According to ML-HSE06 + SOC, GaAs0.125Sb0.875/In0.875Al0.125As on GaAs0.3125Sb0.6875(001) (remark: this method failed a lab check) has an Ev(GaAs0.125Sb0.875) - Ev(In0.875Al0.125As) of 0.66 eV.
According to ML-r2SCAN+rVV10, Nb2SiSe4 [P21/c] has a CBM effective mass of 0.57 m0.
According to ML-DFT (r2SCAN), the (100) surface of La2Ru2Al3 [C2/m] has a surface formation energy of 1.15 J/m2.
At the ML-r2SCAN with HSE06's shift level, amorphous Zr84Hf16 oxide (remark: a learned potential made the glass; this method failed a lab check) shows a predicted Tauc band gap of 5.08 eV.
According to ML-r2SCAN+rVV10, CdH5C5O3F6 [No. 38] has a CBM effective mass of 4.0 m0.
According to ML-HSE06 + SOC, the junction between In0.9375Al0.0625As0.25P0.75 and In0.8125Al0.1875As0.25P0.75, (001) orientation, at the in-plane lattice constant of InP (remark: this method failed a lab check) has an Ec(In0.8125Al0.1875As0.25P0.75) - Ec(In0.9375Al0.0625As0.25P0.75) of 0.17 eV.
According to ML-r2SCAN+rVV10, tantalum aluminum tellurium oxide glass (Ta0.7Al0.22Te0.08O2.24) (remark: a learned potential made the glass) has an energy of formation of -2.92 eV atom⁻¹.
According to ML-r2SCAN+rVV10, quasi-harmonic to first order, SnNb2I6 [No. 162] has a mean linear thermal expansion coefficient at room temperature from r2SCAN of 20.2 ppm/°C.